Note: every value here is a machine-learned estimate of the named method's result; none was calculated or measured. Some random noise has been added.

The value we adopt for the ML-estimated r2SCAN+rVV10 interfacial work of separation of Ag(111)/HfO2(111) (baddeleyite structure) with Cl at a dose of 1.0e15 cm^-2 between film and substrate (remark: this method failed a lab check: a work of adhesion's change between two substrates) is 0.7 J/m².
For Nb(110) deposited over Si at 5.7 atoms per nm² on Ta2B(101) (CuAl2 structure) (remark: this method has passed no lab check, and failed one on pairs that react), the ML-estimated r2SCAN+rVV10 relaxed separation work is 3.93 J/m².
For Be(0001) on rock salt-type KBr(110) with an amount of F equivalent to 0.57 ML trapped beneath the film (remark: not checked against measurements), ML-estimated r2SCAN gives the relaxed separation work as 0.09 J/m².
With ML-estimated r2SCAN+rVV10, the film-substrate work of separation (including relaxation, with the impurity remaining on the surface where it is more stable) for the Au(111)/rock salt-type NbN(001) boundary decorated with 12.2 atoms of P per square nanometre (remark: this method has passed no lab check, and failed one on pairs that react) is about 1.2 J/m2.
[ML-estimated r2SCAN] The interfacial work of separation for the In(101)/HfO2(100) (polar orthorhombic hafnia structure) interface with 3/4 ML of B (remark: not checked against measurements) is 0.4 J/m².
In the case of Pd(111) on ζ-Fe2N-type Mo2C(101) with 1.3e15 atoms/cm² of H where the two meet (remark: this method has passed no lab check, and failed one on pairs that react), the impurity-modified work of separation from ML-estimated r2SCAN+rVV10 is about 2.7 J/m².
The ML-estimated r2SCAN data give the work of separation for the Ga(010)/WSi-ended W5Si3(110) (W5Si3 structure) junction incorporating an amount of P equivalent to 0.57 ML (remark: not checked against measurements) as 1.4 J/m2.
If you need the work of separation (relaxed, with the impurity staying on whichever surface gives the lower energy) for a film of Au(111) on Mo-ended A15-type Mo3Si(001) with 6.3 S atoms per square nanometre at the interface (remark: this method has passed no lab check, and failed one on pairs that react), ML-estimated r2SCAN+rVV10 gives about 0.7 J/m².
When an overlayer of Sb(0001) on Si-ended W5Si3-type W5Si3(110) with an amount of Mn equivalent to 1.38 ML at the buried interface (remark: not checked against measurements) is treated with ML-estimated r2SCAN, the interfacial work of separation (both surfaces relaxed, impurity retained by the one that binds it more strongly) is about 2.2 J/m².
The entry for a layer of W(110) on a substrate of Ta2B(101) (CuAl2 structure) with 6.9 atoms of S per square nanometre sandwiched between them (remark: not checked against measurements) records the ML-estimated r2SCAN relaxed separation energy per unit area as 2.3 J/m².
Using ML-estimated r2SCAN+rVV10, we find that the relaxed work of adhesion for Sb(0001)/wurtzite-type AlN(11-20) with Mg at a coverage of 0.86 ML between film and substrate (remark: this method failed its lab check) is 1.34 J/m2.
Checked the ML-estimated r2SCAN+rVV10 work of separation for the interface between Pd(001) and MoO2(-101) (tugarinovite structure) containing 11.1 Cr atoms per square nanometre (remark: this method has passed no lab check, and failed one on pairs that react) and got 2.85 J/m².
Our ML-estimated r2SCAN+rVV10 estimate of the interfacial work of separation for the V(110)/bixbyite-type Y2O3(110) stack with H at a coverage of 2/3 ML between the layers (remark: this method failed a lab check: a work of adhesion's change between two substrates) is 1.2 J/m².
For the Al(111)/Nb-ended NbB2(0001) (aluminium diboride structure) boundary decorated with 1.0e15 Cl atoms per square centimetre (remark: not checked against measurements), the ML-estimated r2SCAN work of adhesion (energy per area to part the interface into relaxed surfaces, leaving the impurity where the energy is lower) is 0.1 J/m2.
The ML-estimated r2SCAN+rVV10 value of the work of separation (relaxed separated slabs minus the joined interface, per unit area, with the impurity on its preferred side) for corundum-type Al2O3(0001) coated with TiN(001), with 3.1 atoms of Mn per square nanometre at the boundary (remark: this method failed a lab check: a work of adhesion's change between two substrates) is 1.5 J/m2.
If you need the relaxed work of separation for the Au(001)/rock salt-type TaC(001) boundary decorated with C at 1.11 monolayer coverage (remark: not checked against measurements), ML-estimated r2SCAN gives 0.3 J/m2.
This section concerns MgWO4(-111) (wolframite structure) coated with Re(0001), with 6.0 Mg atoms per square nanometre at the boundary (remark: not checked against measurements), whose impurity-modified work of separation in ML-estimated r2SCAN is about 1.15 J/m2.
